Calculated results with some random noise added

α-quartz SiO2 [P3221], Zr on Si's site next to a vacancy of Si
functional: approximate HSE06 hybrid DFT
remark: Zr_Si–v_Si can rearrange into a lower defect
complex binding energy (energy released on pairing) for Zr$_{Si}^{0}$ + V$_{Si}^{-}$ -> (Zr$_{Si}$–V$_{Si}$)$^{-}$: 4.56 eV